Estimates, from a fitted model

Columns: ML-estimated mean atomic volume [Å³]; ML-estimated formation enthalpy [eV/atom]; ML-estimated bulk modulus [GPa]
MgSiAg2S4 = 21.3 -0.81 62
DyZrIO3 = 18.16 -3.35 71
BiSF0.74I0.26 = 22.9 -1.05 35.3
Rb2SbO3F = 18.01 -2.09 48.4
Li5Ga16Au10 = 16.75 -0.34 90
Li2.3Ag0.7YP2O8 (P21/m) = 11.54 -2.74 83
ordered Si0.375Ge0.625 = 21.6 -0.04 82
Ge27H22Cl2O = 17.33 0.01 25.8
La2ScCu2S5 = 20.3 -1.81 72
Pr3H8O3N2 = 10.64 -1.44 50
KC5O4SH8 = 10.51 -0.62 14.5
FHg2O3V = 14.86 -1.64 69
H7B6Br0.98I0.02OCl = 12.43 -0.47 12.2
BaHoKS3 (barium holmium potassium sulfide) = 27.7 -2.24 44.9
Ca4Ga2FeSe6F4 = 19.69 -2.27 56
Cs7Ca4O45 (cesium calcium oxide) = 18.61 -0.79 20.1
Mn3ClPdH9SO = 11.53 -0.53 38.0
K4CoO12N6 = 15.01 -0.86 24.3
Ba2Ca3Mn2P6O21 (P21, no. 4) = 13.10 -2.99 72
CaIn4Ir intermetallic = 22.7 -0.42 72
Rh2H8C2S4N8O7 = 12.73 -0.27 16.7
Tb0.1Sm0.9 intermetallic = 33.1 -0.06 37.0
Tl2Ir4Ru2O15 (thallium iridium ruthenium oxide) = 11.48 -0.92 233
NaAs2Bi3O10 = 14.47 -1.51 70